Machine-learning estimates, not calculations

ML-HSE06 predicts that In on Be's site next to interstitial Ni in wurtzite BeO (P63mc) has an E_bind for In(Be) (q = +1) + Niᵢ (q = 0) -> (In(Be)-Niᵢ) (q = +1) (positive = bound) of 0.56 eV.
ML-predicted HSE06 gives a vacancy of O next to interstitial C in HfSiO4 (I41/amd) an E_bind for V(O) (q = 0) + Cᵢ (q = 0) -> (V(O)-Cᵢ) (q = 0) (positive = bound) of 2.74 eV.
ML-predicted HSE06 predicts that Na on Zr's site next to Sc on Zr's site in monoclinic ZrO2 (P21/c) has an E_bind for EF at midgap (positive = bound) of -0.46 eV.
ML-predicted HSE06 gives the Pd-Cu pair (Pd(Si)–Cuᵢ) in zinc-blende Si₀.₅Ge₀.₅ (ordered mixed crystal) an E_bind for Pd(Si) (q = -1) + Cuᵢ (q = +1) -> (Pd(Si)-Cuᵢ) (q = 0) (positive = bound) of 0.73 eV.
ML-estimated HSE06 predicts that Mg on Zr's site next to Ti on Hf's site in HfZrO4 (Pc) (an ordered alloy) has an E_bind for Mg(Zr) (q = -2) + Ti(Hf) (q = 0) -> (Mg(Zr)-Ti(Hf)) (q = -2) (positive = bound) of 0.2 eV.
ML-estimated HSE06 gives the H-Na pair (Hᵢ–Naᵢ) in alpha-quartz SiO₂ (P3₂21, no. 154) an E_bind for neutral defects (positive = bound) of 4.47 eV.
ML-estimated HSE06 gives the Hf-Ga pair (Hf(Ga)–Gaᵢ) in GaN an E_bind for EF at the CBM (positive = bound) of 0.65 eV.
ML-predicted HSE06 gives the As-Co pair (As(O)–Coᵢ) in ZnO an E_bind for EF at midgap (positive = bound) of 1.21 eV.